Machine-learning estimates, not calculations

the tetragonal PbClF(001)/orthorhombic LaInO3(001) interface was studied in ML-predicted r²SCAN+rVV10, where its ideal work of separation (W_sep) equals 0.6 J/m².
the cubic YbHg(110)/orthorhombic NiSi(111) interface was studied in ML-predicted r²SCAN+rVV10, where its ideal work of separation (W_sep) equals 2.6 J/m².
Within ML-predicted r²SCAN+rVV10, P4/mmm CuAu(110) on Cmc21 Cs2S3(110) (remark: this method failed a lab check: work of separation) is found to have an ideal work of separation (W_sep) of 0.6 J/m².
P63/mmc Ti2AlC(0001) on Cmce P(010) was studied in ML-predicted r²SCAN+rVV10 (remark: this method failed a lab check: work of separation), where its ideal work of separation (W_sep) equals 3.5 J/m².
Ni(111) in contact with Fe2P-structured Pd2Si(10−11) was studied in ML-predicted r²SCAN+rVV10 (remark: this method has passed no lab check, and failed one on pairs that react), where its separation work equals 3.2 J/m².
the anti-ThCr2Si2-type Gd2BiO2(103)/rhombohedral RbDyO2(10-14) interface was studied in ML-predicted r²SCAN+rVV10 (remark: this method failed a lab check: work of separation), where its ideal work of separation (W_sep) equals 0.9 J/m².
Within ML-predicted r²SCAN+rVV10, the δ-NbN(100)/tetragonal Ta4N5(100) interface is found to have an ideal work of separation (W_sep) of 2.3 J/m².
P6/mmm CoSn(0001) on R-3 ZnTiO3(0001) was studied in ML-predicted r²SCAN+rVV10 (remark: this method failed a lab check: work of separation), where its ideal work of separation (W_sep) equals 1.2 J/m².
Ce(001) in contact with Co2Si-structured Ni2Si(101) was studied in ML-predicted r²SCAN+rVV10 (remark: this method has passed no lab check, and failed one on pairs that react), where its separation work equals 3.5 J/m².
Within ML-predicted r²SCAN+rVV10, Cr(110) in contact with B-terminated aluminium diboride-structured TaB2(0001) (remark: this method has passed no lab check, and failed one on pairs that react) is found to have a separation work of 4.6 J/m².
Within ML-predicted r²SCAN+rVV10, the orthorhombic YAlO3(001)/orthorhombic Si2N2O(100) interface is found to have an ideal work of separation (W_sep) of 3.6 J/m².
Within ML-predicted r²SCAN+rVV10, Fm-3m Al(110) on P-421m AgYTe2(100) (remark: this method failed a lab check: work of separation) is found to have an ideal work of separation (W_sep) of 0.9 J/m².